Compound, Symmetry, Theory, Remark, Result
tetragonal Sr₂YPd₂ intermetallic, P4/mbm, ML-r²SCAN, -, Poisson coefficient 0.31
orthorhombic vanadium cobalt carbide V₄CoC₂, Cmcm, ML-PBEsol, -, E 345 GPa
amorphous B₀.₄₅W₀.₄H₀.₁₅ (ρ = 2.248 g/cm³), -, ML-r2SCAN with HSE06's shift, a learned potential made the glass; this method failed a lab check, n(633 nm) 2.9
trigonal strontium cobalt copper fluoride SrCoCuF₆, P-31c, ML-r²SCAN, -, magnetic moment per atom 0.24 μB per atom
cubic platinum copper boride Pt₅Cu₅B₂, F-43m, ML-r²SCAN, -, lattice vibrational free energy at 600 K -155 meV per atom
triclinic CaHfO₈P₂, P-1, ML-r²SCAN, -, maximum phonon wavenumber 1237 1/cm
monoclinic AuMgN, P2₁/c, ML-r2SCAN+rVV10, -, ΔHf (incl. SOC) -0.4 eV atom⁻¹
tetragonal YSrAu₂Hf intermetallic, I-4m2, ML-r²SCAN, -, average interband ε₂ between 800 and 2500 nm 27